Within ML-r2SCAN, FeGaSi(1 1 0) surface (I4/mmm, No. 139) is found to have a direction-averaged surface stress (tensile positive) of 1.74 N/m.

The (100) surface of Cu2In2O5 (Pna21) was studied in ML-r2SCAN, where its direction-averaged surface stress (tensile positive) equals 0.53 N/m.